Surrogate-model predictions

- cubic Y$_{2}$O$_{3}$ in Ia-3, Al$_{\mathrm{Y}}$-Ag$_{\mathrm{Y}}$ associate: ML-predicted HSE06 E$_{b}$ for neutral pair from neutral constituents (positive if bound) 1.01 eV